Rough figures, taken from calculations and perturbed at random

approximate HSE06 hybrid DFT run on theta-aluminum(III) oxide, Si_{Al}-V_{O} complex finished: complex binding energy for Si_{Al}^{•} + V_{O}^{×} → (Si_{Al}–V_{O})^{•} (positive = bound) = 0.26 eV
approximate HSE06 hybrid DFT run on m-hafnium(IV) oxide, Sn_{Hf}-H_{i} complex finished: complex binding energy for Sn_{Hf}′′ + H_{i}′ → (Sn_{Hf}–H_{i})′′′ (positive = bound) = 0.19 eV
approximate HSE06 hybrid DFT run on zinc-blende SiGe [F-43m], vacancy of Ge next to interstitial H, an ordered alloy (remark: v_Ge–H_i(0) can rearrange into a lower defect; v_Ge(-1) can rearrange into a lower defect) finished: complex binding energy for V_{Ge}′ + H_{i}^{•} → (V_{Ge}–H_{i})^{×} (positive = bound) = 1.76 eV
approximate HSE06 hybrid DFT run on beta-gallium sesquioxide, V_{O}-H_{i} complex (remark: the atom fills the vacancy) finished: complex binding energy for neutral pair from neutral constituents (positive = bound) = 0.47 eV
approximate HSE06 hybrid DFT run on cubic Y2O3 [Ia-3], Al on Y's site next to a vacancy of Y (remark: the host may rearrange around Al_Y–v_Y(0)) finished: complex binding energy for neutral pair from neutral constituents (positive = bound) = 1.05 eV
approximate HSE06 hybrid DFT run on indium gallium zinc oxide (InGaZnO4) [P2/m], Li_{Zn}-V_{O} complex, ordered alloy phase finished: complex binding energy for neutral pair from neutral constituents (positive = bound) = 2.02 eV
approximate HSE06 hybrid DFT run on CuAu-I ordered InGaAs2 [P-4m2], Be on Ga's site next to Zn on Ga's site, an ordered alloy finished: complex binding energy for Be_{Ga}′ + Zn_{Ga}′ → (Be_{Ga}–Zn_{Ga})′′ (positive = bound) = -0.47 eV
approximate HSE06 hybrid DFT run on wurtzite GaN [P63mc], Ca on Ga's site next to interstitial Be finished: complex binding energy for Ca_{Ga}′ + Be_{i}^{••} → (Ca_{Ga}–Be_{i})^{•} (positive = bound) = 1.55 eV
approximate HSE06 hybrid DFT run on bixbyite In2O3 [Ia-3], F on O's site next to Ga on In's site finished: complex binding energy for F_{O}^{•} + Ga_{In}^{×} → (F_{O}–Ga_{In})^{•} (positive = bound) = 0.35 eV
approximate HSE06 hybrid DFT run on diamond (carbon), As_{C}-H_{i} complex finished: complex binding energy for As_{C}^{•} + H_{i}′ → (As_{C}–H_{i})^{×} (positive = bound) = 1.27 eV
approximate HSE06 hybrid DFT run on B3 aluminium arsenide, O_{As}-V_{As} complex (remark: the host may rearrange around O_As–v_As(+2); O_As–v_As can rearrange into a lower defect) finished: complex binding energy for O_{As}^{•} + V_{As}^{•} → (O_{As}–V_{As})^{••} (positive = bound) = 0.28 eV
approximate HSE06 hybrid DFT run on β-carborundum, Al_{Si}-V_{C} complex (remark: Al_Si(0) may not be converged) finished: complex binding energy for neutral pair from neutral constituents (positive = bound) = 2.29 eV
approximate HSE06 hybrid DFT run on h-boron nitride, Al_{B}-Mg_{B} complex (remark: Al_B–Mg_B(+1) has rearranged away from the named sites) finished: complex binding energy for Al_{B}^{×} + Mg_{B}^{•} → (Al_{B}–Mg_{B})^{•} (positive = bound) = 0.45 eV
approximate HSE06 hybrid DFT run on B1 magnesium monoxide, B_{Mg}-V_{Mg} complex finished: complex binding energy for B_{Mg}^{•} + V_{Mg}^{•} → (B_{Mg}–V_{Mg})^{••} (positive = bound) = 0.79 eV
approximate HSE06 hybrid DFT run on monoclinic ZrO2 [P21/c], Ca on Zr's site next to Si on Zr's site (remark: some electrons of Ca_Zr–Si_Zr(-3) may be the host's own) finished: complex binding energy for Ca_{Zr}′′ + Si_{Zr}′ → (Ca_{Zr}–Si_{Zr})′′′ (positive = bound) = 0.14 eV
approximate HSE06 hybrid DFT run on wurtzite aluminium nitride [P6_3mc], Ga_{Al}-S_{N} complex finished: complex binding energy for neutral pair from neutral constituents (positive = bound) = 0.1 eV
approximate HSE06 hybrid DFT run on zinc blende indium monophosphide, Cd_{In}-O_{P} complex finished: complex binding energy for neutral pair from neutral constituents (positive = bound) = 2.22 eV
approximate HSE06 hybrid DFT run on zinc-blende ZnS [F-43m], Cl on S's site next to interstitial H finished: complex binding energy for E_F at the CBM (positive = bound) = 0.88 eV
approximate HSE06 hybrid DFT run on zinc-blende GaAs [F-43m], C on As's site next to Ga on As's site finished: complex binding energy for C_{As}′ + Ga_{As}′ → (C_{As}–Ga_{As})′′ (positive = bound) = 0.44 eV
approximate HSE06 hybrid DFT run on ordered Hf0.5Zr0.5O2 [Pc], C_{O}-Y_{Zr} complex, ordered alloy phase finished: complex binding energy for C_{O}^{×} + Y_{Zr}′ → (C_{O}–Y_{Zr})′ (positive = bound) = 0.04 eV
approximate HSE06 hybrid DFT run on low quartz (silicon(IV) oxide), P_{Si}-H_{i} complex (remark: P_Si–H_i(+2) is lower with its parts further apart) finished: complex binding energy for E_F at the VBM (positive = bound) = -1.67 eV
approximate HSE06 hybrid DFT run on wurtzite zinc monoxide [P6_3mc], In_{Zn}-Li_{Zn} complex (remark: Li_Zn probably holds its hole too weakly here) finished: complex binding energy for In_{Zn}^{•} + Li_{Zn}′ → (In_{Zn}–Li_{Zn})^{×} (positive = bound) = 0.15 eV
approximate HSE06 hybrid DFT run on zinc blende gallium monophosphide, Te_{P}-V_{Ga} complex (remark: v_Ga can rearrange into a lower defect) finished: complex binding energy for Te_{P}^{•} + V_{Ga}′′ → (Te_{P}–V_{Ga})′ (positive = bound) = 2.12 eV
approximate HSE06 hybrid DFT run on diamond cubic Si [Fd-3m], P on Si's site next to interstitial Ni finished: complex binding energy for P_{Si}^{•} + Ni_{i}^{×} + e⁻ → (P_{Si}–Ni_{i})^{×} (positive = bound) = -0.09 eV
approximate HSE06 hybrid DFT run on cubic Sc2O3 [Ia-3], Al on Sc's site next to Zr on Sc's site finished: complex binding energy for neutral pair from neutral constituents (positive = bound) = 0.22 eV
approximate HSE06 hybrid DFT run on hexagonal lanthanum sesquioxide [P-3m1], F_{O}-Hf_{La} complex finished: complex binding energy for E_F at the CBM (positive = bound) = 0.3 eV
approximate HSE06 hybrid DFT run on alpha-quartz germanium(IV) oxide, P_{Ge}-Y_{Ge} complex (remark: Y_Ge can rearrange into a lower defect) finished: complex binding energy for neutral pair from neutral constituents (positive = bound) = 4.58 eV
approximate HSE06 hybrid DFT run on molybdenite (moly disulfide) [P6_3/mmc], Cl_{S}-F_{S} complex finished: complex binding energy for E_F at midgap (positive = bound) = 0.39 eV
approximate HSE06 hybrid DFT run on tungstenite (tungsten(IV) sulfide) [P6_3/mmc], Mo_{W}-V_{S} complex finished: complex binding energy for Mo_{W}^{×} + V_{S}^{×} → (Mo_{W}–V_{S})^{×} (positive = bound) = -0.06 eV